Predictions of a model fitted to DFT for materials that may not exist.

Crystal  Functional  Remark  Reversible work of separation per unit interface area [J/m²]
bilayer Na2WSe4  ML-r2SCAN+rVV10  this method failed a lab check  0.242